Estimates from a network trained on simulations (not calculations).

Calculations on NbZrSbO6 (P42nm) (evaluated at temperature T = 300 K) with ML-r2SCAN+U yield a phonon thermal conductivity parallel to c of 2.50 W m-1 K-1. With ML-r2SCAN+rVV10, we obtain for Sn2Hg2GePt3S9 (P-31m) (at 300 K) a phonon thermal conductivity parallel to c of 0.60 W m-1 K-1. With ML-DFT (r2SCAN), we obtain for SrRuSe3 (C2/m) (evaluated at temperature T = 300 K) a phonon thermal conductivity parallel to c of 2.46 W m-1 K-1. Calculations on MoO2Br2 (Cmcm) (at 300 K) with ML-r2SCAN+rVV10 yield a phonon thermal conductivity parallel to c of 2.36 W m-1 K-1. With ML-DFT (r2SCAN), we obtain for LaMoN3 (Cmcm) (evaluated at temperature T = 300 K) a phonon thermal conductivity parallel to c of 9.2 W m-1 K-1. With ML-DFT (r2SCAN), we obtain for YInN2 (R-3m) (evaluated at temperature T = 300 K) a phonon thermal conductivity parallel to c of 10.2 W m-1 K-1. With ML-r2SCAN+rVV10, we obtain for KScTe2 (R-3m) (evaluated at temperature T = 300 K) a phonon thermal conductivity parallel to c of 2.28 W m-1 K-1. Calculations on Ca3InSb3 (Pnma) (evaluated at temperature T = 300 K) with ML-r2SCAN+rVV10 yield a phonon thermal conductivity parallel to c of 1.01 W m-1 K-1. With ML-r2SCAN+rVV10, we obtain for ordered AlTe0.25Se0.25S0.5 (I4122) (evaluated at temperature T = 300 K) a phonon thermal conductivity parallel to c of 5.1 W m-1 K-1. Calculations on ordered Ca0.5Sr0.5O (Imm2) (evaluated at temperature T = 300 K) with ML-DFT (r2SCAN) yield a phonon thermal conductivity parallel to c of 8.4 W m-1 K-1. Calculations on BaSr2Ti3O9 (P21) (evaluated at temperature T = 300 K) with ML-DFT (r2SCAN) yield a phonon thermal conductivity parallel to c of 2.16 W m-1 K-1. With ML-DFT (r2SCAN), we obtain for beryllium aluminum oxide (Cmcm) (evaluated at temperature T = 300 K) a phonon thermal conductivity parallel to c of 35.1 W m-1 K-1. Calculations on Cs2K2SeO5 (P42/mnm) (evaluated at temperature T = 300 K) with ML-DFT (r2SCAN) yield a phonon thermal conductivity parallel to c of 0.77 W m-1 K-1. Calculations on ordered CuSn0.5Si0.5S2 (P-1) (evaluated at temperature T = 300 K) with ML-DFT (r2SCAN) yield a phonon thermal conductivity parallel to c of 1.25 W m-1 K-1. Calculations on K3Y3SnS8 (R-3m) (evaluated at temperature T = 300 K) with ML-r2SCAN+rVV10 yield a phonon thermal conductivity parallel to c of 1.73 W m-1 K-1. Calculations on RDP (Fdd2) (evaluated at temperature T = 300 K) with ML-DFT (r2SCAN) yield a phonon thermal conductivity parallel to c of 1.14 W m-1 K-1. Calculations on barium platinate (Cmcm) (evaluated at temperature T = 300 K) with ML-DFT (r2SCAN) yield a phonon thermal conductivity parallel to c of 20.8 W m-1 K-1. With ML-DFT (r2SCAN), we obtain for Gd3SbO3 (C2/c) (evaluated at temperature T = 300 K) a phonon thermal conductivity parallel to c of 2.14 W m-1 K-1. Calculations on La4Bi2O9 (P1) (at 300 K) with ML-DFT (r2SCAN) yield a phonon thermal conductivity parallel to c of 1.29 W m-1 K-1. Calculations on Sr3InCoO6 (R-3c) (evaluated at temperature T = 300 K) with ML-r2SCAN+U yield a phonon thermal conductivity parallel to c of 9.7 W m-1 K-1. Calculations on Ac2Be2GeO7 (P-421m) (evaluated at temperature T = 300 K) with ML-DFT (r2SCAN) yield a phonon thermal conductivity parallel to c of 6.0 W m-1 K-1. Calculations on Li14ScSiSe10 (P21/m) (evaluated at temperature T = 300 K) with ML-DFT (r2SCAN) yield a phonon thermal conductivity parallel to c of 1.22 W m-1 K-1. With ML-DFT (r2SCAN), we obtain for Ra3Be4Zn2N6 (P1) (evaluated at temperature T = 300 K) a phonon thermal conductivity parallel to c of 2.25 W m-1 K-1. With ML-r2SCAN+rVV10, we obtain for GePSe (Pnna) (evaluated at temperature T = 300 K) a phonon thermal conductivity parallel to c of 0.99 W m-1 K-1.